Surrogate-model predictions

compound, functional, remark, work of separation [J/m²]
B2 TiRe(110) with a cubic Ir3Ge7(110) overlayer, ML-estimated r²SCAN+rVV10, -, 4.26
orthorhombic YFeO3(110) with a cubic ZnS(110) overlayer, ML-estimated r²SCAN+rVV10, -, 0.83
Sc(0001)/HfN(110) interface, ML-estimated r²SCAN+rVV10, "this method has passed no lab check, and failed one on pairs that react", 3.88
cubic HfW2(110) with a B27-TiB(001) overlayer, ML-estimated r²SCAN+rVV10, -, 5.14
P-6m2 InSe(0001) on I4/mmm Ba2PbO4(112), ML-estimated r²SCAN+rVV10, -, 0.26
tetragonal Ba4Sb2O(001) with a tetragonal FePd(101) overlayer, ML-estimated r²SCAN+rVV10, this method failed a lab check: work of separation, 1.31
trigonal NiTe2(0001) with a tetragonal NbP(101) overlayer, ML-estimated r²SCAN+rVV10, -, 1.32
antiperovskite Na3OCl(110) with a cubic InAs(110) overlayer, ML-estimated r²SCAN+rVV10, -, 1.01
bcc Ta(100) with a fcc Pt(110) overlayer, ML-estimated r²SCAN+rVV10, -, 6.36
cubic LaH2(111) with a tetragonal WSi2(110) overlayer, ML-estimated r²SCAN+rVV10, -, 2.43
orthorhombic LaRh(111) with a hexagonal Pt2B(0001) overlayer, ML-estimated r²SCAN+rVV10, -, 3.17
Fd-3m LiGa(111) on Fm-3m YSb(100), ML-estimated r²SCAN+rVV10, -, 0.71
cubic KBr(100) with a marcasite-type NiSb2(101) overlayer, ML-estimated r²SCAN+rVV10, this method failed a lab check: work of separation, 0.28
P-6m2 WC(10-10) on Pnma GaO2H(100), ML-estimated r²SCAN+rVV10, this method failed a lab check: work of separation, 0.87
tetragonal Ni3P(110) with a bcc W(111) overlayer, ML-estimated r²SCAN+rVV10, -, 4.34
trigonal NiTe2(0001) with a cubic LaNi2(111) overlayer, ML-estimated r²SCAN+rVV10, -, 1.97
tetragonal Cu2S(100) with a L10 MnPt(110) overlayer, ML-estimated r²SCAN+rVV10, this method failed a lab check: work of separation, 1.88
hexagonal AlB2(10-12) with a δ-NbN(100) overlayer, ML-estimated r²SCAN+rVV10, -, 2.95
tetragonal HgCdTe2(100) [zincblende (110)] with a monoclinic HfTe3(001) overlayer, ML-estimated r²SCAN+rVV10, this method failed a lab check: work of separation, 0.23
monoclinic BaBiO3(111) with an antifluorite Mg2Si(110) overlayer, ML-estimated r²SCAN+rVV10, -, 3.09
monoclinic Nb2Se(100) with a hexagonal NbSe2(0001) overlayer, ML-estimated r²SCAN+rVV10, -, 1.35
rhombohedral Y2C(10-14) with a bcc Li(100) overlayer, ML-estimated r²SCAN+rVV10, -, 1.11
NiAl(110)/GaPO4(01−12) interface, ML-estimated r²SCAN+rVV10, this method failed a lab check: a work of adhesion's change between two substrates, 0.97
trigonal La2O2S(0001) with a tetragonal FePd(001) overlayer, ML-estimated r²SCAN+rVV10, this method failed a lab check: work of separation, 1.42
P6322 Ni3N(0001) on P-3m1 CaI2(0001), ML-estimated r²SCAN+rVV10, this method failed a lab check: work of separation, 0.41
Fm-3m BaS(100) on Pnma SrIn2O4(001), ML-estimated r²SCAN+rVV10, -, 0.88
cubic LaCd(100) with a tetragonal HfH2(101) overlayer, ML-estimated r²SCAN+rVV10, -, 1.69
Pnma Co2Si(001) on I4/mmm Gd2BiO2(101), ML-estimated r²SCAN+rVV10, -, 1.76
R-3m PtTe(0001) on F-43m InSb(100), ML-estimated r²SCAN+rVV10, this method failed a lab check: work of separation, 0.43
Im-3m Nb(110) on P63/mmc Zr2InN(10-10), ML-estimated r²SCAN+rVV10, -, 2.01
cubic SrMg(111) with a hexagonal WN(0001) overlayer, ML-estimated r²SCAN+rVV10, -, 4
Pm-3m ScPt3(110) on P4/nmm AgLaOS(001), ML-estimated r²SCAN+rVV10, this method failed a lab check: work of separation, 2.28